Machine-learning estimates, not calculations

According to surrogate r²SCAN+rVV10, VIr3 (111) on a NbTe2 (20-1) substrate has a separation work of 1.79 J m-2.
According to surrogate r²SCAN+rVV10, Os (0001) on a V2C (111) substrate has a separation work of 5.22 J m-2.
At the surrogate r²SCAN+rVV10 level, LaInO3 (100) on an AlGaAs2 (112) [zincblende (110)] substrate shows a separation work of 1.61 J m-2.
At the surrogate r²SCAN+rVV10 level, F-43m GaAs(110) on I-42m Cu2CdGeSe4(001) shows a separation work of 0.45 J m-2.
According to surrogate r²SCAN+rVV10, Pm-3n W(110) on P-31m Ta2N(10-10) has a separation work of 4.65 J m-2.
According to surrogate r²SCAN+rVV10, the Li2O (111)/CoAl (110) interface (remark: this method failed a lab check: a work of adhesion's change between two substrates) has an ideal work of separation (W_sep) of 0.62 J m-2.
According to surrogate r²SCAN+rVV10, SrTl (111) on a TbAs (100) substrate has a separation work of 1.13 J m-2.
According to surrogate r²SCAN+rVV10, Cmcm Pd3Te2(010) on P-4m2 AlInAs2(100) [zincblende (110)] (remark: this method failed a lab check: work of separation) has a separation work of 1.12 J m-2.
According to surrogate r²SCAN+rVV10, the VSi-terminated V3Si (001)/Ba (110) interface (remark: this method has passed no lab check, and failed one on pairs that react) has an ideal work of separation (W_sep) of 2.02 J m-2.
According to surrogate r²SCAN+rVV10, I-4 Zr3Te(101) on Pnma IrSi(010) has a separation work of 3.67 J m-2.
According to surrogate r²SCAN+rVV10, R-3m LaSb5O12(10-14) on I4/mcm Ba3SiO5(112) has a separation work of 0.92 J m-2.
According to surrogate r²SCAN+rVV10, Na (110) on a Sr3SiO (010) substrate (remark: this method failed a lab check: work of separation) has a separation work of 0.61 J m-2.
At the surrogate r²SCAN+rVV10 level, Y4C5 (010) on a CdZnTe2 (100) [zincblende (110)] substrate (remark: this method failed a lab check: work of separation) shows a separation work of 1.36 J m-2.
According to surrogate r²SCAN+rVV10, Os (0001) on a K2SnCl6 (110) substrate (remark: this method failed a lab check: work of separation) has a separation work of 0.52 J m-2.
According to surrogate r²SCAN+rVV10, ZrMo2O8 (20-1) on a NaTmS2 (0001) substrate has a separation work of 0.6 J m-2.
According to surrogate r²SCAN+rVV10, TaO2 (100) on a Li (111) substrate has a separation work of 1.37 J m-2.
At the surrogate r²SCAN+rVV10 level, Pm-3m TbHg(110) on Fd-3m LaNi2(111) shows a separation work of 2.31 J m-2.
According to surrogate r²SCAN+rVV10, the BaF2 (110)/Ag (001) interface (remark: this method failed a lab check: a work of adhesion's change between two substrates) has an ideal work of separation (W_sep) of 0.37 J m-2.
At the surrogate r²SCAN+rVV10 level, RuO2 (100) on a tetragonal HfO2 (100) substrate (remark: this method failed a lab check: work of separation) shows a separation work of 1.61 J m-2.
According to surrogate r²SCAN+rVV10, Nb3Se4 (10-10) on a LaSb (100) substrate has a separation work of 1.02 J m-2.
According to surrogate r²SCAN+rVV10, Pm-3m NiAl(110) on Fddd RuGa2(001) (remark: this method failed a lab check: work of separation) has a separation work of 3.39 J m-2.
At the surrogate r²SCAN+rVV10 level, Pd5B2 (100) on a Pd7Se4 (100) substrate shows a separation work of 2.78 J m-2.
At the surrogate r²SCAN+rVV10 level, CuInS2 (110) on a ScPtSb (110) substrate shows a separation work of 1.29 J m-2.
According to surrogate r²SCAN+rVV10, Fm-3m Ag(100) on I4/mmm In(101) has a separation work of 1.68 J m-2.
According to surrogate r²SCAN+rVV10, Pm-3m Po(100) on Pm-3n Nb3Pt(110) has a separation work of 2.86 J m-2.
At the surrogate r²SCAN+rVV10 level, HfSe3 (001) on a MgH2 (100) substrate shows a separation work of 0.18 J m-2.
According to surrogate r²SCAN+rVV10, Fd-3m Bi2Ru2O7(111) on R-3m Sb2Te3(0001) (remark: this method failed a lab check: work of separation) has a separation work of 0.63 J m-2.
At the surrogate r²SCAN+rVV10 level, HfB2 (10-11) on a Bi2Te3 (0001) substrate (remark: this method failed a lab check: work of separation) shows a separation work of 0.97 J m-2.
According to surrogate r²SCAN+rVV10, TiSb2 (110) on a ScSb (100) substrate has a separation work of 1.1 J m-2.
According to surrogate r²SCAN+rVV10, Ta3AlC2 (0001) on a RuAl (110) substrate has a separation work of 5.59 J m-2.
At the surrogate r²SCAN+rVV10 level, NbP (101) on a MgAu (100) substrate shows a separation work of 2.42 J m-2.
At the surrogate r²SCAN+rVV10 level, In (110) on a TaTe4 (110) substrate shows a separation work of 0.59 J m-2.